# Surrogate-model predictions for materials that may not exist (not calculations)

(100) Sr$_2$Pt$_9$Al surface in P$\bar{4}$3m by ML-RPBE → OH adsorption energy (RPBE) -0.60 eV
(110) Ca$_2$As$_2$Te surface in I4/mmm by ML-DFT (r2SCAN) → hydrogen adsorption energy calculated with the r²SCAN functional 0.08 eV